Learned estimates of DFT results for possibly hypothetical materials (not calculations)

Formula & Space group & Theory & Remark & Result \\
\hline
Sc(0001)/β-gallia-structured Ga$_{2}$O$_{3}$(100) stack & - & ML-r2SCAN+rVV10 & this method failed a lab check & min(W$_{sep}$, 2γ_metal) 2.42 J/m² \\
Ga$_{9}$LiCs$_{2}$ & I-4m2 & ML-r2SCAN shifted to the HSE06 gap & - & optical birefringence at 589 nm 0.98 \\